| compound | symmetry | case | theory | IP [eV] |
|---|---|---|---|---|
| (110)-oriented Mn₆Ti₈O₂₅ surface | Pm3̄m | from the bulk band edges | ML-r2SCAN+U | 6.67 |
| (101)-oriented Na₄TlBr₅ surface | Immm | from the bulk band edges | ML-r2SCAN+rVV10 | 5.60 |
| (210)-oriented HgCd₃S₄ surface | P4̄3m | from the bulk band edges | ML-r2SCAN+rVV10 | 6.05 |
| (101̄)-oriented Ba₈H₁₁NO₇ surface | P1̄ | from the bulk band edges | ML-HSE06 | 4.01 |
| (100)-oriented Zr₄SnTa₂O₁₄ surface | C2/c | from the bulk band edges | ML-HSE06 | 5.92 |
| (101̄)-oriented HfSnB₄O₁₀ surface | P2₁/c | from the bulk band edges | ML-HSE06 | 8.86 |
| SrCaMgTeO6 | Pc | (102) surface, from the bulk band edges | ML-HSE06 | 6.82 |
| (001)-oriented CsRbAsP₂ surface | Fmmm | from the bulk band edges | ML-HSE06 | 1.84 |